Machine-learning estimates, not calculations

Crystal & Functional & Remark & Work of separation [J/m²] \\
\hline
Ti8C5(01-12) [R-3m]/SrCl2(111) [Fm-3m] & ML-predicted r2SCAN+rVV10 & this method failed a lab check: work of separation & 0.46 \\
ZnGa2O4(100) [Fd-3m]/ThCl4(001) [I4_1/amd] & ML-predicted r2SCAN+rVV10 & - & 1.13 \\
Au2O3(010) [Fdd2]/ZnSiAs2(110) [I-42d] & ML-predicted r2SCAN+rVV10 & - & 3.06 \\
NbPd3(001) [I4/mmm]/PtAl(100) [P2_13] & ML-predicted r2SCAN+rVV10 & - & 3.67 \\
Fm-3m CoSi2(111) on I4/mmm In(101) & ML-predicted r2SCAN+rVV10 & - & 1.69 \\
TiO2(112) [I4_1/amd]/KF(100) [Fm-3m] & ML-predicted r2SCAN+rVV10 & - & 0.38 \\
YMg(110) [Pm-3m]/HfH2(101) [I4/mmm] & ML-predicted r2SCAN+rVV10 & - & 2.11 \\
Fm-3m LaTe(100) on I4/mcm V5Si3(100) & ML-predicted r2SCAN+rVV10 & - & 2.36 \\
Pt(110) [Fm-3m]/TlI(010) [Cmcm] & ML-predicted r2SCAN+rVV10 & this method failed a lab check: work of separation & 1.3 \\
Ir3Si(001) [I4/mcm]/Li(100) [Im-3m] & ML-predicted r2SCAN+rVV10 & - & 3.44 \\
Fm-3m Cu(111) on R-3m NaLuS2(0001) & ML-predicted r2SCAN+rVV10 & this method failed a lab check: work of separation & 0.52 \\
HoRh(100) [Pm-3m]/TaRu(101) [P4/mmm] & ML-predicted r2SCAN+rVV10 & - & 4.27 \\
interface between Ca(111) and Si2N2O(010) & ML-predicted r2SCAN+rVV10 & this method failed its lab check & 2.46 \\
Fm-3m ScB12(111) on Cmcm CaAg(010) & ML-predicted r2SCAN+rVV10 & - & 2.96 \\
MoO2(101) [P4_2/mnm]/Pd4Se(110) [P-42_1c] & ML-predicted r2SCAN+rVV10 & - & 2.16 \\
BP(110) [F-43m]/Au2O3(010) [Fdd2] & ML-predicted r2SCAN+rVV10 & - & 3.62 \\